Calculated results with some random noise added

An O atom occupying a P site paired with a H atom at an interstitial site in zinc-blende InP (F-43m) was studied in approximate HSE06, where its binding energy (positive if they attract) (O_P(+1) + H_i(+1) → O_P–H_i(+2)) equals 1.3 eV.